Surrogate-model predictions

film of BaSnO3 (100) (Pm-3m) on Cu2ZnSnSe4 (100) (I-4) by estimated r2SCAN+rVV10 -> work of separation 0.41 J/m²
film of Cu (100) (Fm-3m) on Ti5Se4 (110) (I4/m) by estimated r2SCAN+rVV10 -> work of separation 1.54 J/m²
I4/m Ga2Te5(101) on R-3m YOF(0001) by estimated r2SCAN+rVV10 -> work of separation 0.22 J/m²
film of AuSn4 (001) (Ccce) on Al5C3N (0001) (P63/mmc) by estimated r2SCAN+rVV10 (remark: this method failed a lab check: work of separation) -> work of separation 0.71 J/m²
film of YSe (100) (Fm-3m) on Ca2PI (10-14) (R-3m) by estimated r2SCAN+rVV10 (remark: this method failed a lab check: work of separation) -> work of separation 0.44 J/m²
Cmc21 Si2N2O(100) on I4/mmm Bi2O2Te(112) by estimated r2SCAN+rVV10 -> work of separation 1.66 J/m²
film of TbPO4 (110) (I41/amd) on SrTe (100) (Fm-3m) by estimated r2SCAN+rVV10 -> work of separation 0.49 J/m²
film of Co (0001) (P63/mmc) on PtSn2 (110) (Fm-3m) by estimated r2SCAN+rVV10 -> work of separation 2.63 J/m²
film of MgAu (100) (Pm-3m) on TaN (11-20) (P-62m) by estimated r2SCAN+rVV10 -> work of separation 2.45 J/m²
Fm-3m K2PdCl6(111) on Cmc21 Mg2PN3(100) by estimated r2SCAN+rVV10 -> work of separation 0.78 J/m²
P3121 IrGe4(0001) on 6H SiC(0001)B by estimated r2SCAN+rVV10 (remark: this method failed a lab check: work of separation) -> work of separation 2.99 J/m²
film of ScAl3 (100) (Pm-3m) on AgScO2 (01-12) (R-3m) by estimated r2SCAN+rVV10 (remark: this method failed a lab check: work of separation) -> work of separation 2.11 J/m²
film of TaAs2 (20-1) (C2/m) on IrO2 (110) (P42/mnm) by estimated r2SCAN+rVV10 -> work of separation 1.99 J/m²
Pm-3n V3Sb(111) on Im-3m Na(111) by estimated r2SCAN+rVV10 -> work of separation 1.19 J/m²
R-3m RbLuSe2(0001) on I222 Ag2BaSnS4(010) by estimated r2SCAN+rVV10 -> work of separation 0.35 J/m²
P-3m1 Ni2In3(0001) on I4/mmm La2BiO2(101) by estimated r2SCAN+rVV10 -> work of separation 1.44 J/m²